AuIn₂(111)/ML TiS₃ by ML-r2SCAN+rVV10 -> unrelaxed work of separation W_sep 0.55 J/m2
amorphous Al73Si14Co13 oxide by ML-DFT (r2SCAN) (remark: a learned potential made the glass) -> static dielectric constant ε0 8.4
In₀.₆₂₅Ga₀.₃₇₅As₀.₁₂₅P₀.₈₇₅/Ga₀.₁₈₇₅In₀.₈₁₂₅P heterostructure, coherently strained to (110)-oriented InP by ML-HSE06+SOC (remark: this method failed a lab check) -> barrier height for electrons going from the first layer to the second layer 0.05 eV
Mo2 O9 Ra3 in #8 by ML-r2SCAN+U -> hole eff. mass 7.2 m_e
Nb3CoCu2Al3 in P-62m by ML-DFT (r2SCAN) -> formation energy from the elements -0.34 eV per atom
MoC3 in P-6m2, Mo and C on each other's sites, charge: 0 by ML-DFT (r2SCAN) -> swap energy ΔE_swap for two nearby atoms 8.42 eV
Cd4 O9 V2 in #4, sodium substituting for cadmium (Na_{Cd}) by an ML model of the study of a defect (r2SCAN, against HSE06's band edges, with one trapped carrier's self-interaction removed) (remark: further charges may be stable) -> defect formation energy for a midgap Fermi level, minimized over the allowed atomic chemical potentials 0.67 eV
(Ac,Sn)Ox-inserted amorphous SiO₂/HfO₂ (inserted cations: 50% Ac, 50% Sn) by ML-DFT (r2SCAN) (remark: a learned potential made the glass; this method failed a lab check; the HfO2 is largely crystalline) -> Vt shift -0.401 V
amorphous Y70Si22Al8 oxynitride with 37% N by an ML model of a learned potential -> ρ 4.62 g/cm3
CsRb6Li3Gd3H19 in Cc, (010) surface by ML-r2SCAN+rVV10 -> ionisation energy 3.99 eV
Zr₃Si₂/4H-SiC(0001̄) interface by ML-r2SCAN with HSE06 band edges (remark: this method failed a lab check) -> ΦBn 1.26 eV
Co1 Pt2 Rh4 Ta5 in #10 by ML-DFT (r2SCAN) -> estimated band gap 0.00 eV
Ba4 O12 Pt1 Zr3 in #156 by ML-DFT (r2SCAN) -> electron effective mass 1.39 m_e
Ag1 Bi4 Pd15 in #123 by ML-DFT (r2SCAN) -> estimated band gap 0.00 eV
Ca6 Ga2 Mn1 in #189 by ML-DFT (r2SCAN) -> plasma energy ħω_p 2.17 eV
a-ZrO₂ covered by crystalline TaTiC₂, with 7 O/nm² at the interface by ML-DFT (r2SCAN) (remark: a learned potential made the glass; this method failed a lab check) -> effective gate work function φm,eff 3.70 eV
VNbHf2N6 in Pmm2 by ML-DFT (r2SCAN) -> formation energy from the elements -1.35 eV per atom
ZnCd2HgTe4 in P-62m by ML-DFT (r2SCAN) -> modulus of rigidity 15.6 GPa
a-(TeO₂)₀.₄₇₈(WO₃)₀.₄₁₁(Ta₂O₅)₀.₁₁₁ by ML-r2SCAN+rVV10 (remark: a learned potential made the glass) -> ρ 6.14 g/cm3
F6 O1 Ra2 Ti1 in #9 by ML-hybrid DFT (HSE06) -> static relative permittivity 12.5
As2 Mg4 Se9 in #165 by ML-r2SCAN, quasi-harmonic to first order -> direction-averaged linear expansion coefficient αL(300 K) computed with the r2SCAN functional 14.8 10⁻⁶/K
RuAl(110) in contact with Sn-ended SrSnO₃(010) (orthorhombic perovskite type) by ML-r2SCAN+rVV10 with HSE06 band edges -> ΦBn 0.66 eV
amorphous Zr82Ba18 oxynitride with 39% N by ML-DFT (r2SCAN) (remark: a learned potential made the glass) -> static dielectric constant ε0 24.1
In1 S9 Sb4 Y1 in #8 by ML-r2SCAN+rVV10 -> formation energy from the elements -0.70 eV per atom